Values estimated by a neural network for real and hypothetical materials (not calculations).

## LaZr on amorphous Al2O3 with 4.5 O/nm² between them
ML-r²SCAN results
remark: a learned potential made the glass; this method failed a lab check
WF_eff: 3.25 eV

## crystalline Hf3ZrN4 on a ZrO2 substrate
ML-r²SCAN results
remark: a learned potential made the glass; this method failed a lab check
WF_eff: 3.46 eV

## HfAl on amorphous HfO2
ML-r²SCAN results
remark: a learned potential made the glass; this method failed a lab check
WF_eff: 3.59 eV

## Ir3Re on a HfSiO4 substrate
ML-r²SCAN results
remark: a learned potential made the glass; this method failed a lab check
WF_eff: 4.97 eV

## V3Ba on amorphous HfO2
ML-r²SCAN results
remark: a learned potential made the glass; this method failed a lab check
WF_eff: 3.31 eV

## Y3Ni on amorphous ZrO2
ML-r²SCAN results
remark: a learned potential made the glass; this method failed a lab check
WF_eff: 3.58 eV

## NbAl on an Al2O3 substrate
ML-r²SCAN results
remark: a learned potential made the glass; this method failed a lab check
WF_eff: 3.85 eV

## crystalline Mo3AlC4 on amorphous HfSiO4
ML-r²SCAN results
remark: a learned potential made the glass; this method failed a lab check
WF_eff: 4.30 eV

## Tl3Ta on a HfSiO4 substrate
ML-r²SCAN results
remark: a learned potential made the glass; this method failed a lab check
WF_eff: 4.06 eV

## crystalline MoNb on a HfO2 substrate
ML-r²SCAN results
remark: a learned potential made the glass; this method failed a lab check
WF_eff: 3.89 eV

## crystalline NbTc on a HfSiO4 substrate, with 4.5 interfacial O atoms per nm²
ML-r²SCAN results
remark: a learned potential made the glass; this method failed a lab check
WF_eff: 4.47 eV

## largely disordered Pb3Ru on a HfSiO4 substrate
ML-r²SCAN results
remark: a learned potential made the glass; this method failed a lab check
WF_eff: 4.24 eV

## largely disordered LaMg on amorphous Al2O3 with 7 O/nm² between them
ML-r²SCAN results
remark: a learned potential made the glass; this method failed a lab check
WF_eff: 3.05 eV

## crystalline Cr3Hf on an Al2O3 substrate, with 7 interfacial O atoms per nm²
ML-r²SCAN results
remark: a learned potential made the glass; this method failed a lab check
WF_eff: 3.94 eV

## crystalline VZrC2 on amorphous HfO2 with 7 O/nm² between them
ML-r²SCAN results
remark: a learned potential made the glass; this method failed a lab check
WF_eff: 3.89 eV

## Ca3Ti on amorphous ZrO2
ML-r²SCAN results
remark: a learned potential made the glass; this method failed a lab check
WF_eff: 3.55 eV

## crystalline Ti3NbC4 on amorphous Al2O3
ML-r²SCAN results
remark: a learned potential made the glass; this method failed a lab check
WF_eff: 4.31 eV

## Zr3V on amorphous HfO2
ML-r²SCAN results
remark: a learned potential made the glass; this method failed a lab check
WF_eff: 3.53 eV

## crystalline V3Zr on a HfSiO4 substrate, with 4.5 interfacial O atoms per nm²
ML-r²SCAN results
remark: a learned potential made the glass; this method failed a lab check
WF_eff: 3.95 eV

## crystalline Mo3Ni on a HfO2 substrate
ML-r²SCAN results
remark: a learned potential made the glass; this method failed a lab check
WF_eff: 4.06 eV

## crystalline CrNi on a HfO2 substrate
ML-r²SCAN results
remark: a learned potential made the glass; this method failed a lab check
WF_eff: 4.30 eV

## SbMo on a SiO2 substrate
ML-r²SCAN results
remark: a learned potential made the glass; this method failed a lab check
WF_eff: 4.43 eV

## crystalline TaC on an Al2O3 substrate
ML-r²SCAN results
remark: a learned potential made the glass; this method failed a lab check
WF_eff: 3.80 eV

## Ru3Lu on amorphous HfO2 with 4.5 O/nm² between them
ML-r²SCAN results
remark: a learned potential made the glass; this method failed a lab check
WF_eff: 4.22 eV

## crystalline V3ZrN4 on an Al2O3 substrate
ML-r²SCAN results
remark: a learned potential made the glass; this method failed a lab check
WF_eff: 3.49 eV

## Ga3Hf on a HfSiO4 substrate
ML-r²SCAN results
remark: a learned potential made the glass; this method failed a lab check
WF_eff: 4.21 eV

## MnBa on an Al2O3 substrate, with 4.5 interfacial O atoms per nm²
ML-r²SCAN results
remark: a learned potential made the glass; this method failed a lab check
WF_eff: 3.15 eV

## largely disordered Mo3Ti on a ZrO2 substrate
ML-r²SCAN results
remark: a learned potential made the glass; this method failed a lab check
WF_eff: 3.84 eV

## Ca3Pt on a ZrO2 substrate, with 2 interfacial O atoms per nm²
ML-r²SCAN results
remark: a learned potential made the glass; this method failed a lab check
WF_eff: 3.51 eV

## crystalline Ti3HfN4 on an Al2O3 substrate, with 4.5 interfacial O atoms per nm²
ML-r²SCAN results
remark: a learned potential made the glass; this method failed a lab check
WF_eff: 5.09 eV

## Au3Mo on amorphous HfSiO4 with 7 O/nm² between them
ML-r²SCAN results
remark: a learned potential made the glass; this method failed a lab check
WF_eff: 5.97 eV

## crystalline IrTc on a HfO2 substrate, with 4.5 interfacial O atoms per nm²
ML-r²SCAN results
remark: a learned potential made the glass; this method failed a lab check
WF_eff: 5.07 eV